These calculated values have been blurred a little, so none is exact.

With exchange and correlation described by approximate r²SCAN, the segregation energy (from the interior of GaAs) for substitutional Bi on the As site at the Al0.5Ga0.5As/GaAs(001) interface (areal density 1.56 × 10¹⁴ cm⁻²) is about 0.02 eV.
As for Sb substituting for Ge or Si at the Ge/Si(111) heterointerface (areal density 1.95 × 10¹⁴ cm⁻²), the segregation energy (from the interior of Ge) with approximate HSE comes out at about -0.21 eV.
Based on approximate r²SCAN, the segregation energy (from the interior of Ge) for the Ge/Si0.25Ge0.75(001) heterojunction with an interfacial Ge or Si atom replaced by S (areal density 1.59 × 10¹⁴ cm⁻²) (remark: the alloy is an ordered stand-in) is estimated at about -0.26 eV.
The approximate r²SCAN value of the segregation energy (from the interior of In0.5Ga0.5As) for a substitutional Sb impurity (As or P site) at the In0.5Ga0.5As/InP(001) interface (areal density 1.43 × 10¹⁴ cm⁻²) is -0.01 eV.
The approximate HSE number for the segregation energy (from the interior of In0.25Ga0.75As) of P in place of As at the interface of In0.25Ga0.75As on GaAs(001) (1.56×10¹⁴ per cm²) is about 0.0 eV.
For the Cu interstitial at the interface between Ge and the Si(110) substrate (areal density 1.59 × 10¹⁴ cm⁻²) (remark: another sort of site lies lower), the segregation energy (from the interior of Ge) expected from approximate r²SCAN is about -0.49 eV.
According to approximate HSE, the segregation energy (from the interior of In0.5Ga0.5As) for a substitutional Sb impurity (As or P site) at the In0.5Ga0.5As/InP(001) interface (areal density 1.43 × 10¹⁴ cm⁻²) equals about 0.01 eV.
With exchange and correlation described by approximate HSE, the segregation energy (from the interior of GaN) for substitutional C on the N site at the In0.25Ga0.75N/GaN(0001) interface (areal density 2.85 × 10¹⁴ cm⁻²) is -0.23 eV.
Approximate r²SCAN segregation energy (from the interior of Si) for the Si0.5Ge0.5/Si(001) heterojunction with Al on an interfacial Ge or Si site (areal density 0.84 × 10¹⁴ cm⁻²) (remark: the alloy is an ordered stand-in): about -0.32 eV.
As for the Si-on-Si0.75Ge0.25(001) heterojunction with B incorporated on an interfacial Ge or Si lattice site (areal density 1.66 × 10¹⁴ cm⁻²) (remark: the alloy is an ordered stand-in), the segregation energy (from the interior of Si) with approximate HSE comes out at about -0.15 eV.
With exchange and correlation described by approximate r²SCAN, the segregation energy (from the interior of In0.25Ga0.75As) for Te in place of As at the interface of In0.25Ga0.75As on GaAs(001) (1.56×10¹⁴ per cm²) is about 0.0 eV.
The entry for substitutional P on the N site at the AlN/GaN(0001) interface (areal density 2.85 × 10¹⁴ cm⁻²) records the approximate HSE segregation energy (from the interior of GaN) as about -0.1 eV.
Modelling the Si0.5Ge0.5/Si(111) heterojunction with Sn on an interfacial Ge or Si site (areal density 1.95 × 10¹⁴ cm⁻²) (remark: the alloy is an ordered stand-in) with approximate HSE, one finds that the segregation energy (from the interior of Si0.5Ge0.5) is -0.02 eV.
